Learned estimates of DFT results for real and hypothetical materials:

ML-DFT-r2SCAN predicts that Mg₆In₂Pd₁₀Ru (space group No. 164) has a modulus of rigidity of 41 GPa. ML-DFT-r2SCAN predicts that Sr₆HfO₈ (space group No. 225) has a predicted band-gap energy of 4.2 eV. ML-DFT-r2SCAN gives CaLa₃Sc₁₀Ga₁₀Cu₈ (space group No. 35) an incompressibility of 79 GPa. ML-DFT-r2SCAN predicts that KVO₂(HPO₄) (space group No. 15) (at 300 K) has an isotopically pure lattice thermal conductivity of 1.7 W/m·K. ML-DFT-r2SCAN gives Au₄CdP₁₂ (space group No. 146) an enthalpy of formation of -0.1 eV atom⁻¹. ML-r2SCAN, quasi-harmonic to first order predicts that ThV2C2 (space group R-3m) has a mean linear thermal expansion coefficient at 300 K from r2SCAN of 6 10⁻⁶/K. ML-r2SCAN+rVV10 predicts that amorphous La₂O₃–TiO₂–ZrO₂–SiO₂ (38.9 mol% La₂O₃, 34.7 mol% TiO₂, 12.5 mol% ZrO₂, 13.9 mol% SiO₂) (remark: a learned potential made the glass) has a density of 5.4 g/cm^3. ML-DFT-r2SCAN gives Ba₃Y₃Al₁₄Cu₄ (space group No. 47) a plasma frequency ω_p of 3.0 eV. ML-DFT-r2SCAN gives Nb₄In₂CN (space group No. 164) a plasma energy ħω_p (r2SCAN) of 4.0 eV. ML-r2SCAN+rVV10 with HSE06 band edges gives Fm-3m CaSe(100) on P-3m1 BaMg2As2(10-11) a valence-band offset (film minus the substrate) of -1.0 eV. ML-DFT-r2SCAN predicts that the amorphous SiO₂/HfO₂ interface modified by an oxide layer of 75 at.% Ra and 25 at.% Dy on a cation basis (remark: a learned potential made the glass; this method failed a lab check; the HfO2 is largely crystalline) has a ΔV_th of -0.94 V. ML-r2SCAN+rVV10 predicts that a neutral calcium-site vacancy (VCa) in Ca₃MgS₄ (space group No. 123) (Ca-rich) has an energy of formation of 7.5 eV.